# Learned estimates of DFT results for known or invented materials (not calculations)

Within ML-r2SCAN, Ta–Al–P amorphous alloy (63 at.% Ta, 20 at.% Al and 17 at.% P) (remark: a learned potential made the glass) is found to have a ΔE<sub>f</sub> of -0.29 eV/atom. a-Mo–La–H (41 at.% Mo, 31 at.% La and 28 at.% H, mass density 2.383 g cm⁻³) was studied in ML-r2SCAN+rVV10 (remark: a learned potential made the glass), where its ΔE<sub>f</sub> equals 0.05 eV/atom. a-Ge–Se–S (33 at.% Ge, 43 at.% Se and 24 at.% S) was studied in ML-r2SCAN+rVV10 (remark: a learned potential made the glass), where its ΔE<sub>f</sub> equals -0.22 eV/atom. Within ML-r2SCAN+rVV10, Co–Fe amorphous alloy (71 at.% Co and 29 at.% Fe, mass density 1.886 g cm⁻³) (remark: a learned potential made the glass) is found to have a ΔE<sub>f</sub> of 0.14 eV/atom. MoAl amorphous alloy (atomic ratio Mo:Al = 80:20) was studied in ML-r2SCAN (remark: a learned potential made the glass), where its ΔE<sub>f</sub> equals 0.17 eV/atom. Within ML-r2SCAN+rVV10, a-Ag–Te–S (42 at.% Ag, 21 at.% Te and 37 at.% S) (remark: a learned potential made the glass) is found to have a ΔE<sub>f</sub> of 0.00 eV/atom. Within ML-r2SCAN+rVV10, a-Si-Al-O-N (cation ratio Si:Al = 62:38, N/(N+O) = 0.28) (remark: a learned potential made the glass) is found to have a ΔE<sub>f</sub> of -2.44 eV/atom. amorphous Ni73Si20Mg7 was studied in ML-r2SCAN (remark: a learned potential made the glass), where its ΔE<sub>f</sub> equals -0.27 eV/atom. Within ML-r2SCAN, Ni–Sc–B amorphous alloy (59 at.% Ni, 29 at.% Sc and 12 at.% B) (remark: a learned potential made the glass) is found to have a ΔE<sub>f</sub> of -0.36 eV/atom. amorphous Zn57In26Si17 oxide was studied in ML-r2SCAN+rVV10 (remark: a learned potential made the glass), where its ΔE<sub>f</sub> equals -1.93 eV/atom. a-Si-Lu-O-N (cation ratio Si:Lu = 77:23, N/(N+O) = 0.47) was studied in ML-r2SCAN+rVV10 (remark: a learned potential made the glass), where its ΔE<sub>f</sub> equals -2.18 eV/atom. a-TaNbGeO<sub>x</sub> (Ta:Nb:Ge = 47:37:16) was studied in ML-r2SCAN+rVV10 (remark: a learned potential made the glass), where its ΔE<sub>f</sub> equals -2.77 eV/atom. a-Bi–Ta–Sb (36 at.% Bi, 19 at.% Ta and 45 at.% Sb) was studied in ML-r2SCAN+rVV10 (remark: a learned potential made the glass), where its ΔE<sub>f</sub> equals 0.11 eV/atom. Within ML-r2SCAN+rVV10, a-Al-B-O-N (cation ratio Al:B = 79:21, N/(N+O) = 0.24) (remark: a learned potential made the glass) is found to have a ΔE<sub>f</sub> of -2.59 eV/atom. Within ML-r2SCAN+rVV10, a-AlTaSrO<sub>x</sub> (Al:Ta:Sr = 73:21:6) (remark: a learned potential made the glass) is found to have a ΔE<sub>f</sub> of -3.18 eV/atom. a-PbBiBaO<sub>x</sub> (Pb:Bi:Ba = 67:25:8) was studied in ML-r2SCAN+rVV10 (remark: a learned potential made the glass), where its ΔE<sub>f</sub> equals -1.35 eV/atom. a-Al-La-O-N (cation ratio Al:La = 89:11, N/(N+O) = 0.28) was studied in ML-r2SCAN+rVV10 (remark: a learned potential made the glass), where its ΔE<sub>f</sub> equals -2.71 eV/atom. a-AlZrTiO<sub>x</sub> (Al:Zr:Ti = 73:19:8) was studied in ML-r2SCAN+rVV10 (remark: a learned potential made the glass), where its ΔE<sub>f</sub> equals -3.32 eV/atom. Within ML-r2SCAN, a-Co–Si–P (30 at.% Co, 55 at.% Si and 15 at.% P) (remark: a learned potential made the glass) is found to have a ΔE<sub>f</sub> of -0.09 eV/atom. Within ML-r2SCAN+rVV10, Ag–Mg–As amorphous alloy (50 at.% Ag, 43 at.% Mg and 7 at.% As) (remark: a learned potential made the glass) is found to have a ΔE<sub>f</sub> of -0.14 eV/atom. a-Mo–Te–Se (25 at.% Mo, 69 at.% Te and 6 at.% Se) was studied in ML-r2SCAN+rVV10 (remark: a learned potential made the glass), where its ΔE<sub>f</sub> equals -0.15 eV/atom. Within ML-r2SCAN+rVV10, amorphous Hf81Si12Al7 oxide (remark: a learned potential made the glass) is found to have a ΔE<sub>f</sub> of -3.60 eV/atom. W–Y–Ta amorphous alloy (41 at.% W, 39 at.% Y and 20 at.% Ta) was studied in ML-r2SCAN (remark: a learned potential made the glass), where its ΔE<sub>f</sub> equals 0.39 eV/atom. a-Si-Al-B-O-N (cation ratio Si:Al:B = 82:9:9, N/(N+O) = 0.33) was studied in ML-r2SCAN+rVV10 (remark: a learned potential made the glass), where its ΔE<sub>f</sub> equals -2.22 eV/atom. a-Ti-Zr-O-N (cation ratio Ti:Zr = 73:27, N/(N+O) = 0.46) was studied in ML-r2SCAN+rVV10 (remark: a learned potential made the glass), where its ΔE<sub>f</sub> equals -2.50 eV/atom. Within ML-r2SCAN+rVV10, a-HfLaNbYO<sub>x</sub> (Hf:La:Nb:Y = 54:23:19:4) (remark: a learned potential made the glass) is found to have a ΔE<sub>f</sub> of -3.60 eV/atom. amorphous Sn77Hf23 oxide was studied in ML-r2SCAN+rVV10 (remark: a learned potential made the glass), where its ΔE<sub>f</sub> equals -2.18 eV/atom. amorphous Sr39B28Zr20Ti13 oxide was studied in ML-r2SCAN+rVV10 (remark: a learned potential made the glass), where its ΔE<sub>f</sub> equals -3.23 eV/atom. amorphous Zr69Y31 was studied in ML-r2SCAN (remark: a learned potential made the glass), where its ΔE<sub>f</sub> equals 0.17 eV/atom. a-ZrTaSiO<sub>x</sub> (Zr:Ta:Si = 44:42:14) was studied in ML-r2SCAN+rVV10 (remark: a learned potential made the glass), where its ΔE<sub>f</sub> equals -3.27 eV/atom. amorphous zirconium barium oxide (Ba/(Zr+Ba) = 0.09) was studied in ML-r2SCAN+rVV10 (remark: a learned potential made the glass), where its ΔE<sub>f</sub> equals -3.64 eV/atom. a-Si–As–Te (19 at.% Si, 44 at.% As and 37 at.% Te) was studied in ML-r2SCAN+rVV10 (remark: a learned potential made the glass), where its ΔE<sub>f</sub> equals 0.06 eV/atom.